amorphous Al50La25Hf19Zr6 oxide by ML-r²SCAN (remark: a learned potential made the glass) => low-frequency dielectric constant 15.8